K5V10O27F (space group Pm, no. 6), vacancy on the vanadium sublattice (v_V) by ML-r²SCAN with HSE06 band edges (remark: further charges may be stable) → transition level above valence band (0/-1) 1.78 eV
MgSiAsP (space group Cc, no. 9), vacancy on the As sublattice (V_As) by ML-r²SCAN with HSE06 band edges (remark: further charges may be stable) → transition level above valence band (0/-1) 1.17 eV
YN (space group Fm-3m, no. 225), Zr incorporated on the Y sublattice (Zr_Y) by ML-HSE06 (remark: further charges may be stable) → transition level above valence band (0/-1) 1.53 eV
RbMgF3 (space group P63/mmc, no. 194), S incorporated on the F sublattice (S_F) by ML-HSE06 (remark: further charges may be stable) → transition level above valence band (0/-1) 5.26 eV
MgB7 (space group Cmmm, no. 65), Be incorporated on the B sublattice (Be_B) by ML-r²SCAN with HSE06 band edges (remark: further charges may be stable) → transition level above valence band (0/-1) 0.34 eV
Ga4AsP3 (space group P-43m, no. 215), Ge incorporated on the P sublattice (Ge_P) by ML-r²SCAN with HSE06 band edges (remark: further charges may be stable) → transition level above valence band (0/-1) 0.15 eV
Ba2TiO4 (space group P21/c), Cl on O's site by ML-HSE06 (remark: further charges may be stable) → transition level above valence band (0/-1) 5.12 eV
GeAs2Se4 (space group Cm), As vacancy by ML-r²SCAN+rVV10 with HSE06 band edges (remark: further charges may be stable) → transition level above valence band (0/-1) 0.00 eV
Cs2Sc2NpS6 (space group C2/m, no. 12), N incorporated on the S sublattice (N_S) by ML-r²SCAN+rVV10 with HSE06 band edges (remark: further charges may be stable) → transition level above valence band (0/-1) 0.99 eV
InVO4 (space group Cmcm), Ni on In's site by ML-r²SCAN with HSE06 band edges (remark: further charges may be stable) → transition level above valence band (0/-1) 1.82 eV
RbBSe3 (space group P21/c, no. 14), H at an interstitial site (H_i) by ML-DD-RSH-CAM (remark: further charges may be stable) → transition level above valence band (0/-1) 1.39 eV
NdSc2Ag3O6 (space group Cc, no. 9), vacancy on the Ag sublattice (V_Ag) by ML-HSE06 (remark: further charges may be stable; 4f levels left out) → transition level above valence band (0/-1) 0.30 eV
Pr2SOF2 (space group P4/nmm, no. 129), Ca incorporated on the Pr sublattice (Ca_Pr) by ML-r²SCAN with HSE06 band edges (remark: further charges may be stable; 4f levels left out) → transition level above valence band (0/-1) 0.40 eV
InP (space group F-43m, no. 216), Sr incorporated on the In sublattice (Sr_In) by ML-HSE06 (remark: further charges may be stable) → transition level above valence band (0/-1) 0.17 eV
Ba2Cd2P3 (space group C2/m, no. 12), vacancy on the Ba sublattice (V_Ba) by ML-r²SCAN+rVV10 with HSE06 band edges (remark: further charges may be stable) → transition level above valence band (0/-1) 0.01 eV
InPS4 (space group I-4), Mg on In's site by ML-r²SCAN with HSE06 band edges (remark: further charges may be stable) → transition level above valence band (0/-1) 0.74 eV
MgGaAsS (space group R-3, no. 148), vacancy on the Mg sublattice (V_Mg) by ML-HSE06 (remark: further charges may be stable) → transition level above valence band (0/-1) 0.50 eV
MgSn(BO3)2 (space group R-3, no. 148), Zn incorporated on the Sn sublattice (Zn_Sn) by ML-HSE06 (remark: further charges may be stable) → transition level above valence band (0/-1) 1.20 eV
Cu3GaAl2Se6 (space group C2, no. 5), Mg incorporated on the Al sublattice (Mg_Al) by ML-HSE06 (remark: further charges may be stable) → transition level above valence band (0/-1) 0.05 eV
CuNiSbSe3 (space group P212121, no. 19), vacancy on the Se sublattice (V_Se) by ML-DD-RSH-CAM (remark: further charges may be stable) → transition level above valence band (0/-1) 0.73 eV
Nb3N5 (space group Cmcm, no. 63), W incorporated on the Nb sublattice (W_Nb) by ML-r²SCAN with HSE06 band edges (remark: further charges may be stable) → transition level above valence band (0/-1) 2.13 eV
C6H5K2AgO7 (space group P-1), H vacancy by ML-r²SCAN+rVV10 with HSE06 band edges (remark: further charges may be stable) → transition level above valence band (0/-1) 2.65 eV
HgIn4P4S (space group R3m, no. 160), Si incorporated on the P sublattice (Si_P) by ML-HSE06 (remark: further charges may be stable) → transition level above valence band (0/-1) 0.12 eV
Mg3As2 (space group Ia-3, no. 206), As self-interstitial (As_i) by ML-r²SCAN with HSE06 band edges (remark: further charges may be stable) → transition level above valence band (0/-1) 1.26 eV
CdZn4O5 (space group I-4m2, no. 119), Li incorporated on the Cd sublattice (Li_Cd) by ML-r²SCAN with HSE06 band edges (remark: further charges may be stable) → transition level above valence band (0/-1) 0.26 eV
tetragonal KZnTeF (space group P4/nmm), K-on-Zn antisite defect by ML-HSE06 (remark: further charges may be stable) → transition level above valence band (0/-1) 0.22 eV
MgCdTe2 (space group Pmn21, no. 31), Cu incorporated on the Mg sublattice (Cu_Mg) by ML-HSE06 (remark: further charges may be stable) → transition level above valence band (0/-1) 0.49 eV
Sr2SnO4 (space group Cmce, no. 64), Fe incorporated on the Sn sublattice (Fe_Sn) by ML-r²SCAN with HSE06 band edges (remark: further charges may be stable) → transition level above valence band (0/-1) 2.14 eV
InAlS3 (space group Cmc21, no. 36), S-on-Al antisite (S_Al) by ML-HSE06 (remark: further charges may be stable) → transition level above valence band (0/-1) 1.51 eV
Li2Pt(IO3)6 (space group P3), Br on O's site by ML-HSE06 (remark: further charges may be stable) → transition level above valence band (0/-1) 2.75 eV
S (space group P3121, no. 152), vacancy (V_S) by ML-DD-RSH-CAM (remark: further charges may be stable) → transition level above valence band (0/-1) 2.34 eV